{"compound": "Mg3Ta4O12F2", "space_group": "C2/c, monoclinic", "method": "ML-HSE06", "estimated bandgap energy [eV]": 5.59}
{"compound": "Pb2SO5", "space_group": "C2/c, monoclinic", "method": "ML-HSE06", "estimated bandgap energy [eV]": 4.51}